| crystal | symmetry | case | method | remark | result |
|---|---|---|---|---|---|
| PdBi2 on Si(110), with segregated Ge | - | - | ML-r²SCAN with HSE06 band edges | this method failed a lab check | Schottky barrier height for electrons 0.60 eV |
| MnFeGe2 | P21 | neutral Ge vacancy, Ge-rich | ML-r²SCAN | - | E$_f$ 0.65 eV |
| CdBaSe$_2$ | Cmcm, orthorhombic | - | ML-r²SCAN+rVV10 | - | effective hole mass 0.78 mₑ |
| AlBe$_6$LuO$_9$ | P2$_1$/c, monoclinic | antisite Al on the Be sublattice (Al$_{Be}$), growth conditions giving the lowest defect formation energy | ML-r²SCAN with HSE06 band edges | further charges may be stable | E$_{form}$ (E$_F$ at midgap) -0.11 eV |
| Tm$_2$OF$_3$ | P$\bar{1}$, triclinic | - | ML-r²SCAN+U | - | effective hole mass 4.3 mₑ |
| platinum(001)/zinc tungstate (010) | - | - | ML-r²SCAN+rVV10 | this method failed a lab check | interface separation energy 0.91 J/m^2 |
| TiO$_2$ | P4$_2$/mnm, tetragonal | O self-interstitial (O$_{i}$) | ML-DD-RSH-CAM | further charges may be stable | (+/0) charge transition level above the VBM 1.30 eV |
| indium(101)/sodium fluoride (001) | - | - | ML-r²SCAN+rVV10 with HSE06 band edges | - | Schottky barrier height for electrons 3.41 eV |
| disilicon dinitride oxide (010) [Cmc2$_1$] contacted by tungsten ditelluride (001) [Pmn2$_1$] | - | - | ML-r²SCAN+rVV10 with HSE06 band edges | this method failed a lab check | Schottky barrier height for electrons 4.45 eV |
| HgLa$_3$N | Pm$\bar{3}$m, cubic | - | ML-r²SCAN | - | modulus of rigidity (G) 37.6 GPa |
| Co$_{66}$B$_{26}$Ni$_8$ glass | - | - | ML-r²SCAN | a learned potential made the glass | mass density (ρ) 8.22 g/cm³ |
| arsenic(01$\bar{1}$2)–1L gallium(II) sulfide interface | - | - | ML-r²SCAN+rVV10 with HSE06 band edges | this method failed a lab check | Schottky barrier height for electrons 0.88 eV |
| amorphous Si82Ta13Mg5 oxynitride with 24% N | - | - | ML-HSE | a learned potential made the glass | estimated energy gap including band tails 3.65 eV |
| GeS2 | Fdd2 | I on S's site | ML-r²SCAN+rVV10 with HSE06 band edges | further charges may be stable | (0/-) charge transition level above the VBM 2.20 eV |
| RbH$_2$PO$_4$(1 0 $\bar{2}$) surface | P2$_1$/m, monoclinic | - | ML-r²SCAN | - | ionisation energy 6.53 eV |
| Y3Ge5 on 4H-SiC(000-1) | - | - | ML-r²SCAN with HSE06 band edges | this method failed a lab check | Schottky barrier height for electrons 2.34 eV |
| TiHf$_3$Se$_8$ | R$\bar{3}$m, rhombohedral | - | ML-r²SCAN+rVV10 | - | modulus of rigidity (G) 20.1 GPa |
| gallium arsenide (100) [F$\bar{4}$3m] covered by diplatinum silicide (100) [I4/mmm], lattice match 4 | - | - | ML-r²SCAN+rVV10 | this method failed a lab check | work of separation per unit area 2.07 J/m^2 |
| Sn$_4$Ti$_6$Sr$_{15}$O$_{35}$ | P3, trigonal | - | ML-r²SCANh | - | high-frequency relative permittivity 3.99 |
| NbVF10 | P-1 | (01-4) surface, from the bulk band edges | ML-r²SCAN+rVV10 | - | ionisation energy 10.58 eV |
| Sr6Sc2S9 | P-31m | - | ML-r²SCAN | - | modulus of rigidity (G) 33.2 GPa |
| In$_{0.5625}$Ga$_{0.4375}$As/aluminum phosphide interface, strained to In$_{0.8125}$Ga$_{0.1875}$P (001) | - | - | ML-HSE06+SOC | this method failed a lab check | VBM of In$_{0.5625}$Ga$_{0.4375}$As relative to AlP 0.81 eV |
| InBiSr$_2$S$_5$ | Cmc2$_1$, orthorhombic | at 300 kelvin | ML-r²SCAN+rVV10 | - | lattice thermal conductivity κ$_{pure}$ of isotopically pure material 1.49 W m⁻¹ K⁻¹ |
| a-SiO$_2$/a-HfO$_2$ (oxide layer: 50% Ba + 50% Lu) | - | - | ML-r²SCAN | a learned potential made the glass; this method failed a lab check; the HfO2 is largely crystalline | ΔV$_{th}$ -0.869 V |